Note: every value here is a machine-learned estimate of the named method's result; none was calculated or measured. Some random noise has been added.

For the Cr(110)/A-type sesquioxide-type La2O3(0001) stack with an amount of F equivalent to 0.39 ML between the layers (remark: not checked against measurements), the separation energy per unit area (after relaxation, impurity kept on the side that minimizes the energy) expected from ML-estimated r2SCAN is 1.6 J/m².
In ML-estimated r2SCAN+rVV10, the work of separation (relaxed, with the impurity staying on whichever surface gives the lower energy) associated with CuPd(110) on PdCoO2(01-12) (delafossite structure) with 7.7 atoms/nm² of B trapped beneath the film (remark: this method has passed no lab check, and failed one on pairs that react) is 2.52 J/m2.
In the case of the Be(0001)-on-MoB2(10-14) (rhombohedral MoB2 structure) interface carrying Cl at a coverage of 1/2 ML (remark: not checked against measurements), the relaxed work of separation from ML-estimated r2SCAN is 0.9 J/m2.
In this work, the work of separation (relaxed separated slabs minus the joined interface, per unit area, with the impurity on its preferred side) for the Cu(111)/corundum-type Al2O3(0001) stack with S at an areal density of 8.9 nm^-2 between the layers (remark: this method failed a lab check: a work of adhesion's change between two substrates) at the ML-estimated r2SCAN+rVV10 level is 0.8 J/m².
In this work, the relaxed work of separation for the Co(0001)/rutile-type TiO2(101) boundary decorated with Mn at an areal density of 10.7 nm^-2 (remark: this method failed a lab check: a work of adhesion's change between two substrates) at the ML-estimated r2SCAN+rVV10 level is 1.9 J/m2.
Note that the ML-estimated r2SCAN+rVV10 work of adhesion (energy per area to part the interface into relaxed surfaces, leaving the impurity where the energy is lower) for Bi(0001) on anti-CdI2-type Ta2C(01-12) with 4.4 atoms of N per square nanometre where the two meet (remark: this method has passed no lab check, and failed one on pairs that react) is 1.16 J/m2.
Q: What is the ML-estimated r2SCAN+rVV10 work of separation for the Ta(110)/Al2O3(11-20) (corundum structure) stack with a sheet density of 1.4e15 N atoms per cm² between the layers (remark: this method failed a lab check: a work of adhesion's change between two substrates)? A: 2.0 J/m2.
Using ML-estimated r2SCAN+rVV10, we find that the relaxed separation work (lower of the values for leaving the impurity on the film or on the substrate) for the Bi(0001)/Ta2Si(101) (CuAl2 structure) boundary decorated with Cl at 7.4 atoms per nm² (remark: this method has passed no lab check, and failed one on pairs that react) is about 0.4 J/m².
The ML-estimated r2SCAN+rVV10 number for the relaxed separation work of a layer of Ag(001) on a substrate of Ta-ended ε-TaN-type TaN(0001) with 7.7e14 atoms/cm² of C sandwiched between them (remark: this method has passed no lab check, and failed one on pairs that react) is 2.1 J/m².
For reference, the ML-estimated r2SCAN+rVV10 interfacial work of separation for TaB(101) (CrB structure) covered first with N at 1/3 monolayer coverage and then with Al(111) (remark: this method has passed no lab check, and failed one on pairs that react) is 2.7 J/m².
The entry for the W(110)-on-TiC(110) (rock salt structure) interface carrying C at 0.77 monolayer coverage (remark: this method has passed no lab check, and failed one on pairs that react) records the ML-estimated r2SCAN+rVV10 film-substrate work of separation (including relaxation, with the impurity remaining on the surface where it is more stable) as about 3.8 J/m2.
As for the Sc(0001)/TiSi-ended Mn5Si3-type Ti5Si3(0001) interface with 1.25 ML of Al (remark: this method has passed no lab check, and failed one on pairs that react), the relaxed film-substrate work of separation with ML-estimated r2SCAN+rVV10 comes out at 2.74 J/m².
Based on ML-estimated r2SCAN+rVV10, the relaxed work of separation (cost per unit area of detaching the film, with the impurity on the more favourable face) for a layer of Au(001) on a substrate of baddeleyite-type HfO2(111) with Ti at an areal density of 13.3 nm^-2 sandwiched between them (remark: this method failed a lab check: a work of adhesion's change between two substrates) is estimated at 2.6 J/m².
Q: What is the ML-estimated r2SCAN relaxed work of separation for the Pt(001)-on-In2O3(0001) (corundum structure) interface carrying 3.2 H atoms per square nanometre (remark: not checked against measurements)? A: 0.87 J/m².
The ML-estimated r2SCAN number for the relaxed work of adhesion of the TiAl(101)/CrB-type TaB(111) boundary decorated with H at a coverage of 0.83 ML (remark: not checked against measurements) is 2.0 J/m².
The work of separation (relaxed separated slabs minus the joined interface, per unit area, with the impurity on its preferred side) obtained with ML-estimated r2SCAN+rVV10 for the Ni(001)/fluorite-type SrF2(111) interface with 4.2e14 C atoms per square centimetre (remark: this method failed a lab check: a work of adhesion's change between two substrates) is 0.74 J/m2.
Property: film-substrate work of separation (including relaxation, with the impurity remaining on the surface where it is more stable); system: an interface holding H at 2/3 monolayer coverage between Pt(111) and rock salt-type MgO(110) (remark: this method failed a lab check: a work of adhesion's change between two substrates); ML-estimated r2SCAN+rVV10 value: 1.76 J/m².
